crystal, functional, density [g/cm³]
amorphous Bi95Si5 alloy, an ML model of a learned potential, 5.70